Surrogate-model predictions

NbB2(0001) on top of YbHg(111) was studied in ML-estimated r2SCAN+rVV10, where its work of interfacial separation equals 2.83 J m⁻².

Within ML-estimated r2SCAN+rVV10, TaO2(100) on top of CoGa(110) is found to have a work of interfacial separation of 1.24 J m⁻².

Immm Li2PdO2(001) on C2/c Ba2ZnO3(001) was studied in ML-estimated r2SCAN+rVV10, where its work of interfacial separation equals 0.8 J m⁻².

PbF2(110) on top of ferroelectric orthorhombic HfO2(110) was studied in ML-estimated r2SCAN+rVV10, where its work of interfacial separation equals 1.49 J m⁻².